# Learned estimates of DFT results (not first-principles results)

Calculations on an O-site vacancy in SrGe₂O₅ (space group P2₁/c, monoclinic) with ML-r2SCAN with HSE06 band edges (remark: further charges may be stable) yield an E(+/0) - E_VBM of 2.79 eV.
Calculations on TiRu on 3C-SiC(001) with ML-r2SCAN with HSE06 band edges (remark: this method failed a lab check) yield an electron injection barrier of 0.44 eV.